Surrogate-model predictions

HfZrO4 (space group Pc), 1NN complex of Ti substituting for Zr with Li substituting for Zr, an ordered alloy | ML-predicted HSE06 | reaction energy gain for Li_Zr(-3) + Ti_Zr(0) → Li_Zr–Ti_Zr(-3): 0.31 eV
α-Al2O3 (space group R-3c), complex of Cl on the O sublattice and In substituting for Al at nearest-neighbour separation | ML-HSE06 | pair binding energy for a Fermi level at the conduction band's bottom: 1.19 eV